Pb2B2S5 [P41212]
functional: ML-r²SCAN shifted to the HSE06 gap + spin-orbit coupling
efficiency of an ideal solar cell 0.5 μm thick by direct absorption: 16.0 %